Surrogate-model predictions

crystal	theory	remark	result
hexagonal NiSb(10-10) grown on cubic Cu₃Au(100)	ML-predicted r²SCAN+rVV10	-	separation work 2.13 J m⁻²
monoclinic YTaO₄(001) grown on orthorhombic OsP₂(101)	ML-predicted r²SCAN+rVV10	-	separation work 1.02 J m⁻²
hexagonal TiSe(10-10) grown on rock-salt KH(110)	ML-predicted r²SCAN+rVV10	this method failed a lab check: work of separation	separation work 0.24 J m⁻²
TaN(10−10) (tungsten carbide structure)–Ir(001) interface	ML-predicted r²SCAN+rVV10	this method has passed no lab check, and failed one on pairs that react	ideal work of separation (W_sep) 3.15 J m⁻²